Estimates, from a fitted model

# ML-estimated band gap [eV]; ML-estimated thermal conductivity [W/(m K)]; ML-estimated formation enthalpy [eV/at.]; ML-estimated bulk modulus [GPa]; ML-estimated volume per atom [Å³]
hexagonal Li0.1Zn1.42Ge0.58Ga0.9N3 (No. 186): 2.80 14.0 -0.45 172 11.52
monoclinic ZnNb2S6 (No. 12): 1.10 2.71 -1.00 45.4 20.4
CuBiSeO0.4N0.6: 0.52 1.05 -0.28 78 18.02
Ni3V1.88Sc0.12O8: 2.34 5.3 -1.93 141 10.70
Na0.43Cu0.57Ga5S8: 2.56 2.02 -0.93 47.9 21.5
CsYW3O8 (R-3): 1.01 3.48 -2.49 131 13.64
Cs2SnP2: 1.69 1.08 -0.52 17.5 36.9
Ca3Ti2(SiS4)3: 1.33 1.34 -1.51 52 21.2
Mg2Sn0.2Si0.8: 0.64 4.27 -0.23 52 22.1
As2Ge2Te2Se3: 0.92 0.68 -0.20 41.6 24.9
MgZnSn2As4: 0.88 3.76 -0.31 58 26.1
Ba2CrO5: 1.86 1.72 -2.68 55 17.00
GeAs1.94N0.06: 1.13 3.91 -0.07 35.7 22.9
monoclinic RbGe6H5N2O6 (No. 14): 3.58 1.70 -1.01 22.0 14.51
Cd3TiS2: 0.89 1.22 -0.72 60 20.9
tetragonal Ba3InS4Br (No. 140): 3.38 0.89 -2.03 39.9 28.7